Calculated results with some random noise added

Compound; Space group; Case; Functional; Remark; Result
hexagonal GaN; -; nearest-neighbour pair of a single Zn atom replacing Ga and a single Li interstitial; approximate HSE06; -; pair binding energy for a Fermi level at the valence band's top 0.14 eV
HfZrO4; Pc; nitrogen atom occupying an oxygen site beside substitutional gallium on the hafnium sublattice, an ordered alloy; approximate HSE06; -; fixed-charge binding energy (q = +3) 2.31 eV
3C-SiC; -; interstitial Na atoms [+1]; approximate HSE06; -; energy barrier for diffusion (excluding formation) (in all three dimensions) 1.94 eV
monoclinic HfO2; P21/c; La on Hf's site next to Sn on Hf's site; approximate HSE06; -; energy of the -1/-3 transition above the valence band top 4.44 eV
Si2N2O; Cmc21; first-neighbour pair formed by Al at a site normally held by Si and N on the O sublattice; approximate HSE06; -; energy of the -1/-2 transition above the valence band top 3.27 eV
zircon-type ZrSiO4; -; P_Si-Y_Zr complex; approximate HSE06; -; energy lowering upon pairing, P_Si(-1) + Y_Zr(-1) → P_Si–Y_Zr(-2) -0.13 eV
monoclinic ZrO2; -; Zr vacancy and the Nb_Zr substitutional defect on neighbouring sites; approximate HSE06; v_Zr can rearrange into a lower defect; charge-conserving binding energy for Nb_Zr(+1) + v_Zr(-4) → Nb_Zr–v_Zr(-3) 1.55 eV
rutile SnO2; P42/mnm; indium replacing a tin atom next to a N_O substitution; approximate HSE06; -; CBM-referenced depth of ε(+3/-1) 1.61 eV
wurtzite AlN; -; zinc on the aluminum site next to the aluminum vacancy; approximate HSE06; "Zn_Al–v_Al can rearrange into a lower defect; v_Al can rearrange into a lower defect"; neutral binding energy 0.69 eV
α-Al2O3; -; nearest-neighbour pair of Mg on the Al sublattice and substitutional N on the O site; approximate HSE06; -; binding energy (positive if they attract) (between neutral defects) 0.84 eV
2H-MoS2; P63/mmc; Cl on S's site next to interstitial H; approximate HSE06; -; complex binding energy with E_F at mid-gap 0.4 eV
ZnS; F-43m; diffusing W interstitials, q = 0, zinc-blende; approximate HSE06; "The program warned of excitonic_instability at the lowest form or on the highest hop, so an electronic state may not be the lowest; At the highest saddle the closed shell isn't the lowest electronic state; If the spin changes on the way, to 4 unpaired electrons, the barrier in r2SCAN could be as low as 0.61 eV; If the spin changes on the way, to 4 unpaired electrons, the barrier in HSE06 could be as low as 0.64 eV; If the spin changes on the way, to 2 unpaired electrons, the barrier in r2SCAN in the smaller cell could be as low as 0.98 eV"; diffusion barrier (in all three dimensions) 1.06 eV
α-quartz SiO2; -; N_O-Zr_Si pair; approximate HSE06; -; pair binding energy at total charge +2 1.92 eV
beta-Ga2O3; -; Al at a site normally held by Ga and substitutional In on the Ga site on neighbouring sites; approximate HSE06; -; binding energy of the pair in charge state 0 -0.05 eV
MgO; Fm-3m; Ca_Mg + V_Mg complex carrying total charge -2, rock-salt; approximate HSE06; -; migration barrier (in all three dimensions) 2.33 eV
orthorhombic YF3; -; interstitial O atoms carrying total charge 0; approximate r2SCAN; -; migration barrier (in all three dimensions) 0.7 eV
diamond cubic Si; Fd-3m; Au_Si-B_Si complex; approximate HSE06; -; binding energy (attraction positive) for Au_Si(+1) + B_Si(-1) + h⁺ → Au_Si–B_Si(+1) 0.74 eV
SrTiO3; I4/mcm; Mg in interstitial configuration with charge +2, tetragonal; approximate r2SCAN; -; migration enthalpy (in all three dimensions) 0.49 eV
c-In2O3; -; Al in place of one In atom paired with Mg at an In site; approximate HSE06; "the host may rearrange around Al_In–Mg_In(+1); the host may rearrange around Al_In–Mg_In(+2)"; +2/+1 level, VBM-referenced 0.36 eV
zinc-blende GaP; -; vacancy left by a missing Ga atom adjacent to the Zn_Ga substitutional defect; approximate HSE06; Zn_Ga–v_Ga can rearrange into a lower defect; -3/-4 transition level relative to the CBM (downward) 0.68 eV
cubic diamond (C); -; extra C atom between lattice sites adjacent to the Ge_C substitutional defect; approximate HSE06; Ge_C–C_i(-2) may not be converged; charge-conserving binding energy for Ge_C(0) + C_i(-2) → Ge_C–C_i(-2) 3.11 eV